Rough figures, taken from calculations and perturbed at random

## ordered Hf0.5Zr0.5O2 (Pc, no. 7), interstitial oxygen adjacent to silicon at the hafnium position, ordered arrangement of the alloy atoms
approximate hybrid DFT (HSE06) results
remark: some electrons of Si_Hf–O_i(-4) may be the host's own; Si_Hf–O_i(-4) may not be converged
transition level above valence band (-2/-4): 4.98 eV

## ferroelectric orthorhombic HfO2, tantalum at the hafnium position adjacent to nitrogen at the oxygen position
approximate hybrid DFT (HSE06) results
transition level above valence band (+1/0): 1.56 eV

## β-Si3N4 (P63/m), Mg on Si's site next to Ti on Si's site
approximate hybrid DFT (HSE06) results
remark: some electrons of Mg_Si–Ti_Si(-3) may be the host's own
transition level above valence band (-2/-3): 4.87 eV